1. melt-quenched amorphous Al0.5Y0.32Si0.18O1.59: ML-r2SCAN meta-GGA (remark: a learned potential made the glass) estimated gap with tail states 4.40 eV
2. Al2Ag4La3 (#12), (001) face: ML-r2SCAN meta-GGA work function 3.14 eV
3. Al0.625Ga0.375As/AlAs0.875Sb0.125 on a (110) GaAs substrate: ML-HSE06 + spin-orbit coupling (remark: this method failed a lab check) electron barrier from the first layer into the second -0.29 eV
4. lithium iodide (#186): ML-r2SCAN and r2SCAN+rVV10 static dielectric constant 4.81
5. Tl4ZnAs4Se (#160), Tl vacancy: ML-HSE06 hybrid DFT (remark: further charges may be stable) transition level above valence band (+1/0) 0.10 eV
6. In0.3125Al0.6875As0.6875P0.1875Sb0.125/Ge0.9375Sn0.0625 on a (001) In0.9375Ga0.0625P substrate: ML-HSE06 + spin-orbit coupling (remark: this method failed a lab check) hole barrier from the first layer into the second -0.89 eV
7. Co8Zn10Zr2Yb3 (#194): ML-r2SCAN+rVV10 bulk modulus 112 GPa
8. CuNbS3 (Pnma), Mg on Cu's site, in the growth that favours it most: ML-r2SCAN with HSE06 band edges (remark: further charges may be stable) formation energy with Fermi level in mid gap 0.77 eV
9. TlSn2Sb2RhS6O6 (Pc): ML-PBEsol+U electronic permittivity 7.20
10. Au2Nb3Ti3 (#155), (11-20) face: ML-r2SCAN meta-GGA work function 3.94 eV
11. NiTcSi2 (#72): ML-r2SCAN meta-GGA bulk modulus 226 GPa
12. melt-quenched amorphous Ga8S68Te24: ML-r2SCAN+rVV10 (remark: a learned potential made the glass) formation energy -0.02 eV/atom